Neural-network predictions for real and hypothetical materials (not first-principles results).

ML-r²SCAN gives tetragonal La₃ZrSc₈Ga₂Pt₂ [No. 123] a plasma energy of 2.38 eV.
ML-r²SCAN gives monoclinic In₅Nb₂O₁₂ [No. 12] a direction-averaged coefficient of linear thermal expansion (CLTE) at 300 K of 6.7 ppm/K.
ML-HSE06 predicts that a F-for-S substitution in orthorhombic scandium(III) sulfide (Sc₂S₃) [No. 70] (remark: further charges may be stable) has an ε(1+/0) − E_v of 2.00 eV.
ML-r2SCAN, quasi-harmonic to first order gives orthorhombic SiTeO₄ [No. 64] a mean linear thermal expansion coefficient at 300 K from r2SCAN of 8.9 ppm/K.
ML-HSE06 + spin-orbit coupling gives the ZnSSe (68.75% Se)/In₀.₁₈₇₅Al₀.₃₁₂₅Ga₀.₅As interface on a (001) GaSb substrate (remark: this method failed a lab check) an E_c(In₀.₁₈₇₅Al₀.₃₁₂₅Ga₀.₅As) - E_c(ZnS₀.₃₁₂₅Se₀.₆₈₇₅) of -0.09 eV.
ML-r²SCAN gives hexagonal Pt₂IrGa₃ [No. 194] a formation energy of -0.57 eV/atom.
ML-r²SCAN predicts that the neutral S vacancy in monoclinic Te₄As₄S₃ [No. 8] (S-rich regime) has an E_form of 0.90 eV.
ML-r2SCAN and r2SCAN+rVV10 predicts that CsLaZnTe3 [P3m1] has an ε(0) of 11.2.
ML-r²SCAN gives tetragonal Co₄PtAl₅ [No. 123] a bulk modulus B of 186 GPa.
ML-r²SCAN gives amorphous Si80Sc12Y8 oxide (remark: a learned potential made the glass) an estimated band gap including tail states of 4.64 eV.
ML-r²SCAN predicts that tetragonal NbPt₄Ru₃ [No. 123] has a bulk modulus B of 289 GPa.
ML-r²SCAN predicts that Fe₅₄B₂₈Co₁₈ metallic glass (remark: a learned potential made the glass) has a gravimetric density of 7.42 g/cc.